Formula  Space group  Case  Method  Remark  Result
amorphous Mg0.6Y0.4O1.03N0.11 on Si  -  -  ML-r²SCAN with hybrid band edges  a learned potential made the glass; this method failed a lab check  electron barrier 1.33 eV
WN(101̄0) on a cubic CdSe(100) substrate  -  -  ML-r²SCAN+rVV10 with HSE06 band edges  this method failed a lab check  electron barrier 0.63 eV
CuUO₄ (copper uranate)  Fd3̄m  (111) surface  ML-r²SCAN+U+rVV10  -  ionization potential 6.91 eV
LaInO3/Ba0.5Pb0.5HfO3 on LaYO3(001)  -  -  an ML model of a dielectric-dependent hybrid + SOC  this method failed a lab check  electron barrier from the first layer into the second -0.04 eV
Al₂Co₂Si₂RuW  C2/m  -  ML-r2SCAN meta-GGA  -  estimated band gap 0.00 eV
CaAl₂V₁₅Co₁₂Au₆  Immm  -  ML-r2SCAN meta-GGA  -  plasma frequency 2.03 eV
Mo5Sb3  I4/mcm  -  ML-r2SCAN meta-GGA  without LO-TO splitting  highest zone-center phonon 285 cm-1
NiFeSn  F4̄3m  Sn and Fe on each other's sites, charge: 0  ML-r2SCAN meta-GGA  -  energy to exchange two nearby atoms 1.16 eV
RaAl₂Ti₂O₈(100) surface  C2/c  -  ML-r2SCAN meta-GGA  -  surface energy 0.90 J/m2
Li₅Ti₂Cu₃P₁₀N₂₀  I4̄  -  ML-r2SCAN meta-GGA  -  hole mass 4.8 m_e
MnSe₅  Cmcm  Se and Mn on each other's sites, charge: 0  ML-r²SCAN+rVV10  -  energy to exchange two nearby atoms 1.68 eV
Sr₃MnO₄  R3̄  -  ML-r²SCAN+U  without LO-TO splitting  highest zone-center phonon 493 cm-1
amorphous La62Ta38 oxide  -  -  ML-r2SCAN meta-GGA  a learned potential made the glass  static dielectric constant 22.3
Na2Sr3Ca5B6N12  R-3m  (01-12) surface  ML-r2SCAN meta-GGA  -  ionization potential 3.02 eV
Y₄BiTe₄(0001) surface  P3̄m1  -  ML-r²SCAN+rVV10  -  surface energy 0.12 J/m2
NbGa₃ on top of Ge(110)  -  -  ML-r²SCAN with HSE06 band edges  this method failed a lab check  electron barrier 0.55 eV
1L WSe₂/NbS₂ interface  -  -  ML-r²SCAN+rVV10  -  unrelaxed work of separation 0.36 J/m²
Ba₃LaSi₄  Fmmm  -  ML-r2SCAN meta-GGA  -  bulk modulus 42.1 GPa
C₈H₄N₂  P6₄22  N(H) defect  ML-r²SCAN with HSE06 band edges  further charges may be stable  transition level above valence band (+1/0) 0.41 eV
La₃MnGaSe₇  P6₃  at T = 300 K  ML-r²SCAN+rVV10  -  isotopically pure lattice thermal conductivity 1.26 W/(m K)
Ca₂ThTe₄  Cmmm  -  ML-r2SCAN meta-GGA  -  formation energy -1.67 eV/atom
Ta(110) in contact with CoSi₂(111)  -  -  ML-r²SCAN+rVV10  this method failed a lab check  work of separation 4.54 J/m²
Cr3Ga3Sb3S13  C2/c  -  ML-r²SCAN+rVV10  -  electron effective mass 2.15 m_e
amorphous SiTaON (27.4 at.% Si, 5.6 at.% Ta, 62.9 at.% O and 4 at.% N)  -  -  an ML model of a learned potential  -  density 3.11 g/cm³
KF(100) on Ge(111)  -  -  ML-r²SCAN+rVV10 with HSE06 band edges  -  valence offset (film less substrate) -4.92 eV
Cr on top of Si(111), with interfacial Er  -  -  ML-r2SCAN meta-GGA  -  interface energy 0.46 J/m²
CrSnTeO₆  C2/c  -  ML-r²SCAN and HSE06  -  electronic permittivity 4.37
1L SnS/Y(101̄0) interface  -  -  ML-r²SCAN+rVV10 with HSE06 band edges  this method failed a lab check  electron barrier 0.84 eV
Sr₁₂H₈O₁₀P₂Mo₂  P1̄  -  ML-r²SCAN+rVV10  -  shear modulus 37.3 GPa
K2Tc3S6  C2/c  -  ML-r2SCAN meta-GGA  -  formation energy -1.01 eV/atom
fcc copper  -  dilute Ru solute  ML-r2SCAN meta-GGA  -  heat of solution from its element 1.06 eV
P-4m2 AlInP2(100) [zincblende (110)] on P-43m Cu3VSe4(110)  -  -  ML-r²SCAN+rVV10 with HSE06 band edges  -  valence offset (film less substrate) -0.22 eV